Estimates for ideal, clean interfaces

With ML-predicted r²SCAN+rVV10, we obtain for BaZnOS (110) covered by RbLaO2 (0001) an ideal work of separation of 0.43 J/m2. Calculations on LaMg2 (111) covered by TiN (100) with ML-predicted r²SCAN+rVV10 yield an ideal work of separation of 1.38 J/m2. With ML-predicted r²SCAN+rVV10, we obtain for Sr2TiO4 (001) covered by ZrH2 (101) (remark: this method failed a lab check: work of separation) an ideal work of separation of 0.94 J/m2. Calculations on Pm-3m ScRh3(110) on Pnma GdScO3(100) with ML-predicted r²SCAN+rVV10 (remark: this method failed a lab check: work of separation) yield an ideal work of separation of 2.16 J/m2. Calculations on Hf(0001) on S-ended Ti2SC(0001) (211 MAX structure) with ML-predicted r²SCAN+rVV10 (remark: this method has passed no lab check, and failed one on pairs that react) yield an ideal work of separation of 3.46 J/m2. Calculations on Fe2B (001) covered by Mo3Si (100) with ML-predicted r²SCAN+rVV10 yield an ideal work of separation of 4.8 J/m2. With ML-predicted r²SCAN+rVV10, we obtain for V(110) on SiO2(0001) (quartz structure) (remark: this method failed a lab check: a work of adhesion's change between two substrates) an ideal work of separation of 0.31 J/m2. Calculations on SiS2 (110) covered by Zr3Si (100) with ML-predicted r²SCAN+rVV10 (remark: this method failed a lab check: work of separation) yield an ideal work of separation of 2.05 J/m2.